Crystal, Symmetry, Functional, θD [K]
TaZnRuPt, Pmmm, ML-DFT-r2SCAN, 330
orthorhombic intermetallic Ag3ZnAl2, "Imma, orthorhombic", ML-DFT-r2SCAN, 270
K9Ca6V3In4S20, P1, ML-r2SCAN+rVV10, 292
LaZr2In3Ge6, I-42d, ML-r2SCAN+rVV10, 318
monoclinic Ba3Mo2O8(OH)2, "P2_1/c, monoclinic", ML-DFT-r2SCAN, 292
orthorhombic intermetallic Ca7Ag2Rb2, "Imm2, orthorhombic", ML-DFT-r2SCAN, 156
monoclinic OH7CoN9, "C2/c, monoclinic", ML-r2SCAN+rVV10, 389
tetragonal scandium ruthenium germanide ScRu5Ge4, "P4/mmm, tetragonal", ML-DFT-r2SCAN, 368
YScMo2N6, P4mm, ML-DFT-r2SCAN, 457
orthorhombic Y3Ga3PdBaAl, "Pmm2, orthorhombic", ML-DFT-r2SCAN, 277
tetragonal calcium zinc phosphide Ca2ZnP2, "P4/mbm, tetragonal", ML-DFT-r2SCAN, 405
hexagonal Th3Sc4Tc6NiGe, "P-6, hexagonal", ML-DFT-r2SCAN, 249
CsBO2, R-3c, ML-DFT-r2SCAN, 185
cubic intermetallic Hf2MnNb2Rh, "I-43m, cubic", ML-DFT-r2SCAN, 309
hexagonal hafnium tantalum carbide HfTa2C, "P6_3cm, hexagonal", ML-DFT-r2SCAN, 353
MnRhAsO6, P-31c, ML-r2SCAN+U, 535